compound; theory; remark; electron barrier [eV]
Pm-3m HfRu(110) on I41/a CaWO4(101); ML-r²SCAN+rVV10 with HSE06 band edges; this method failed a lab check; 0.80
cubic CoSi2 (110) on an orthorhombic SiS2 (010) substrate; ML-r²SCAN+rVV10 with HSE06 band edges; this method failed a lab check; 1.55
marcasite-type NiSb2 (101) on an orthorhombic BiNbO4 (100) substrate; ML-r²SCAN+rVV10 with HSE06 band edges; this method failed a lab check; 1.14
Pm-3m VTc(100) on P63mc AlN(10-10), fit 2; ML-r²SCAN+rVV10 with HSE06 band edges; this method failed a lab check; 2.57
tetragonal TaRu (111) on a ReO3-type UO3 (110) substrate; ML-r²SCAN+rVV10 with HSE06 band edges; this method failed a lab check; 0.35
P63/mmc Zr(0001) on I-42d MgGeP2(001); ML-r²SCAN+rVV10 with HSE06 band edges; this method failed a lab check; 0.99
Pm-3m YZn(110) on R-3 CaSnF6(01-12); ML-r²SCAN+rVV10 with HSE06 band edges; this method failed a lab check; 0.48
trigonal Sb2Te (0001) on an orthorhombic MoO3 (100) substrate; ML-r²SCAN+rVV10 with HSE06 band edges; this method failed a lab check; 0.34
face-centered cubic Au (100) on an orthorhombic ZrGeTe4 (010) substrate; ML-r²SCAN+rVV10 with HSE06 band edges; this method failed a lab check; 0.42
Fm-3m Cu(111) on F-43m LuNiSb(110); ML-r²SCAN+rVV10 with HSE06 band edges; this method failed a lab check; 0.22
cubic TiN (100) on a rhombohedral RbNdSe2 (0001) substrate; ML-r²SCAN+rVV10 with HSE06 band edges; "this method failed a lab check; 4f levels left out"; 2.33
Im-3m Cr(100) on Pmn21 Cu3AsS4(110); ML-r²SCAN+rVV10 with HSE06 band edges; this method failed a lab check; 0.54
P4/nmm ZrSiS(001) on I-42d ZnSnP2(101); ML-r²SCAN+rVV10 with HSE06 band edges; this method failed a lab check; 1.11
Cmcm NiB(110) on R-3m Ge4As2Te7(0001); ML-r²SCAN+rVV10 with HSE06 band edges; this method failed a lab check; 0.14
TaN (10-10) [P-6m2] on a cubic SiC2N4 (110) substrate; ML-r²SCAN+rVV10 with HSE06 band edges; this method failed a lab check; 3.32
tetragonal Zr3Si (110) on a tetragonal LuVO4 (100) substrate; ML-r²SCAN+rVV10 with HSE06 band edges; this method failed a lab check; 0.33